Machine-learning estimates, not calculations

With estimated DFT-HSE06, we obtain for Cl on Si's site next to Hf on C's site in 3C-SiC (F-43m) (remark: shallow levels aren't counted) a (0/−1) CTL above the VBM of 2.1 eV.
With estimated DFT-HSE06, we obtain for the Fe<sub>i</sub>-Ni<sub>i</sub> complex in c-Si (remark: shallow levels aren't counted) a (+1/0) CTL above the VBM of 0.74 eV.
Calculations on the S<sub>O</sub>-Sb<sub>Si</sub> complex in zircon-type HfSiO<sub>4</sub> with estimated DFT-HSE06 (remark: shallow levels aren't counted) yield a (+1/−1) CTL above the VBM of 4.62 eV.
With surrogate DFT-HSE06, we obtain for the C<sub>O</sub>-In<sub>Hf</sub> complex in ordered Hf<sub>0.5</sub>Zr<sub>0.5</sub>O<sub>2</sub> (Pc) (an ordered alloy) (remark: shallow levels aren't counted) a (−1/−3) CTL above the VBM of 3.32 eV.